Estimates, from a fitted model

For each compound: ML-estimated band gap [eV]; ML-estimated heat of formation [eV/atom]; ML-estimated atomic volume Ω [Å³]
NaGaIn4S8 (P-42m, no. 111) is 2.6, -0.86, 23.7
In1.548Bi0.172As0.26S3 is 1.9, -0.57, 23.3
Al0.1In0.9Sb is 0.40, -0.16, 33.6
Rb1.54Cu0.89Sn7.11O16 is 3.0, -1.87, 13.62
Sr3Se3BrO8 is 4.3, -2.08, 16.81
Cs1.47Rb0.53ZnSn3Se8 is 2.1, -0.77, 32.3
PSc(SeO4)2 (P21/c, no. 14) is 5.4, -2.05, 13.63
CsMoCuSe3 is 1.0, -0.77, 27.0
SrZrAg2S4 is 1.8, -1.31, 22.4
Eu(IO3)3 is 3.1, -1.02, 15.24
Ca0.05Cd0.95O is 2.7, -1.41, 13.27
Cd0.33Co0.67O is 2.1, -1.25, 10.99
Rb2AgBiBr6 is 2.1, -1.22, 35.2
GaAs0.99Bi0.01 is 1.3, -0.40, 22.8
As2S6Sr is 2.4, -0.61, 24.2
Y6Mn3Al2SnS17 is 2.0, -1.73, 21.4
Sc2H6Nb2As3O11N is 3.1, -1.83, 12.79
CaZnSeO (P63mc, no. 186) is 3.5, -2.05, 18.89
Mo0.99Pt0.01F6 is 3.9, -2.47, 14.38
Mg11Ga4As4Br16 is 2.7, -1.36, 26.0
Mg3SeS1.96O0.04 is 4.6, -1.68, 18.73
NaCl0.9F0.1 is 8.3, -2.17, 21.6
KAs3H2O9 is 4.9, -1.49, 12.41
Ba3.6Mg0.4InAgSe6 is 2.2, -1.64, 29.9
LaAs0.63P0.37 is 0.43, -1.71, 28.5
Ba0.2Zn0.8O is 3.4, -2.03, 13.61
Rb2EuGeSe5 is 1.5, -1.24, 30.7
NdHoTi2O7 is 3.5, -3.62, 12.14
Cu1.5Ag0.5HgSnSe4 is 0.60, -0.31, 25.0
Cd3AgPO6 is 3.0, -1.63, 13.33
Ba3C2N4 is 3.3, -0.90, 20.0
Ba4Bi6Te13 (P21/m, no. 11) is 0.31, -0.79, 36.4